Machine-learning estimates:

LaSmAl3BO9 (space group P1, triclinic) | ML-DFT-r2SCAN | effective d_33 along the optimum direction: 5.5 pC/N
Ca3O3I2 (space group Cm, monoclinic) | ML-DFT-r2SCAN | effective d_33 along the optimum direction: 10.7 pC/N
LiScMo3O8 (space group P3m1) | ML-r2SCAN+U and HSE06 | effective d_33 along the optimum direction: 2.9 pC/N
In2FeNiO5 (space group Pna21, orthorhombic) | ML-r2SCAN and HSE06 | effective d_33 along the optimum direction: 3.7 pC/N
MnGaAlSe4 (space group P1) | ML-r2SCAN+rVV10 and HSE06 | effective d_33 along the optimum direction: 2.5 pC/N
CrOF3 (space group P212121, orthorhombic) | ML-r2SCAN+U and HSE06 | effective d_33 along the optimum direction: 1.7 pC/N
Li2BaGeO4 (space group P63cm, hexagonal) | ML-DFT-r2SCAN | effective d_33 along the optimum direction: 11.4 pC/N
Si3NiP10Ru2 (space group P1, triclinic) | ML-DFT-r2SCAN | effective d_33 along the optimum direction: 1.2 pC/N
Li2CdSnTe2S2 (space group Fmm2, orthorhombic) | ML-DFT-r2SCAN | effective d_33 along the optimum direction: 6.5 pC/N
Ba2SrCu3O6 (space group Pmn21, orthorhombic) | ML-DFT-r2SCAN | effective d_33 along the optimum direction: 3.3 pC/N
K2PbP4O12 (space group I-4, tetragonal) | ML-DFT-r2SCAN | effective d_33 along the optimum direction: 11.1 pC/N
AlO (space group P41212, tetragonal) | ML-DFT-r2SCAN | effective d_33 along the optimum direction: 0.0 pC/N
WOCl4 (space group I4, tetragonal) | ML-r2SCAN+rVV10 and r2SCAN | effective d_33 along the optimum direction: 22.7 pC/N
ZnNiF4 (space group Pnc2, orthorhombic) | ML-r2SCAN+U and HSE06 | effective d_33 along the optimum direction: 1.0 pC/N
CuAl5Se4S4 (space group P-42m, tetragonal) | ML-r2SCAN+rVV10 and r2SCAN | effective d_33 along the optimum direction: 1.4 pC/N
SeO (space group C2, monoclinic) | ML-r2SCAN+rVV10 and r2SCAN | effective d_33 along the optimum direction: 47.8 pC/N
SrZnO2 (space group P3121, trigonal) | ML-DFT-r2SCAN | effective d_33 along the optimum direction: 21.4 pC/N
BaMg2BiSb (space group P3m1, trigonal) | ML-r2SCAN+rVV10 and r2SCAN | effective d_33 along the optimum direction: 0.6 pC/N
MgBe25Te26 (space group P3, trigonal) | ML-r2SCAN+rVV10 and r2SCAN | effective d_33 along the optimum direction: 3.3 pC/N
CoHfTeO6 (space group P312, trigonal) | ML-r2SCAN+U and HSE06 | effective d_33 along the optimum direction: 2.1 pC/N
Si2As3 (space group Cmc21, orthorhombic) | ML-r2SCAN+rVV10 and r2SCAN | effective d_33 along the optimum direction: 2.2 pC/N
CdGa2Te2Se2 (space group P1, triclinic) | ML-r2SCAN+rVV10 and r2SCAN | effective d_33 along the optimum direction: 3.1 pC/N
Ag2CdSiSe2S2 (space group Fmm2, orthorhombic) | ML-DFT-r2SCAN | effective d_33 along the optimum direction: 7.4 pC/N
MoN2 (space group P-6m2, hexagonal) | ML-DFT-r2SCAN | effective d_33 along the optimum direction: 2.3 pC/N
Li2MgSiO4 (space group Pmn21) | ML-DFT-r2SCAN | effective d_33 along the optimum direction: 9.1 pC/N
SnSeS2 (space group P-421m, tetragonal) | ML-r2SCAN+rVV10 and r2SCAN | effective d_33 along the optimum direction: 3.3 pC/N
ordered Cd0.8Hg0.2S (space group R3m, rhombohedral) | ML-r2SCAN+rVV10 and r2SCAN | effective d_33 along the optimum direction: 11.0 pC/N
Ta6V3In2Cu3N18 (space group Pna21, orthorhombic) | ML-DFT-r2SCAN | effective d_33 along the optimum direction: 6.2 pC/N
Na3Cu(CN)4 (space group R3c, rhombohedral) | ML-DFT-r2SCAN | effective d_33 along the optimum direction: 14.5 pC/N
alpha-Li3AlF6 | ML-r2SCAN+U and HSE06 | effective d_33 along the optimum direction: 2.0 pC/N
ZnBOP (space group Pmc21, orthorhombic) | ML-DFT-r2SCAN | effective d_33 along the optimum direction: 3.1 pC/N
Ag3Sc2TlS6 (space group C2, monoclinic) | ML-r2SCAN+rVV10 and r2SCAN | effective d_33 along the optimum direction: 14.3 pC/N